Estimates, from a fitted model

For each compound: ML-estimated c lattice parameter [Å]; ML-estimated Debye characteristic temperature [K]; ML-estimated volume per atom [Å³ per atom]
VGaO4 (I-4), 7.49 332 15.68
Pr2Si3Pd (P6/mmm), 5.87 357 20.8
Nb4MnTe8 (P6_3/mmc), 13.26 196 25.3
Ir4O5 (P42/nmc), 6.67 330 11.13
Pb0.98Tl0.02S (P4/nmm), 8.56 188 26.3
Ni4PtTb (P6/mmm), 4.187 346 14.28
AgSr5O2 (I4/mcm), 12.19 214 28.8
CdSiSb2 (I-42d), 11.50 224 29.2
CaTa3.2Nb0.8O11 (P6_322), 12.10 392 12.87
Si3Ni7Ge4 (P6_3/m), 5.80 411 12.78
Re3Si4S2 (P4_12_12), 8.94 417 14.97
Ti4Al17Nd5Si6 (P4/mmm), 8.29 467 18.31
Mg9Te5Ba6O30 (P6_322), 11.45 426 13.59
Mn2P2Au (I4/mmm), 9.93 303 15.40
MnLuPO (P4/nmm), 8.85 290 15.52
Al2K3F9 (P6_3cm), 9.02 371 13.89
Sr0.94Mn0.66Te1.34O6 (P312), 8.33 372 13.59
CuNiIn0.75Al0.25 (P6_3/mmc), 6.95 297 13.70
FePbO3 (R-3c), 12.36 336 11.88
TlTaCl6 (R-3), 15.09 130 28.2
Ba2Mn0.17MoNd0.83O6 (I4/m), 9.93 374 14.97
Mn3PN (I4/mcm), 7.55 471 11.13
Cs2H2PtC4N4S (P61), 8.55 164 19.53
MoRh5P (P4/mmm), 5.85 390 13.65
YbO5Ir (P4/mmm), 6.31 301 12.75
MgZn2-type Ru2Yb, 6.97 224 17.31
Y4Ba3O9 (R3), 27.70 389 16.90
Sn2SrP2 (I4/mmm), 21.76 275 25.7
Mo0.2Nb0.2Ni0.2Ti0.2W0.2GeSi (P6222), 9.51 519 14.59
Mg2EuAs2 (P-3m1), 7.30 305 24.5
Sr6CrN5 (P63/mcm), 11.57 301 20.4
Mg2NdSb2 (P-3m1), 7.79 261 28.6